Task: estimate the ML-r2SCAN shifted to the HSE06 gap result for K<sub>2</sub>Zn<sub>2</sub>Ge<sub>2</sub>O<sub>7</sub> in P-31m.
Answer: Abbe coefficient 45.6

Q: What does ML-r2SCAN+U shifted to the HSE06 gap give for CaZnMn3Si5O15 in P-1?
A: The Abbe coefficient is 60.5.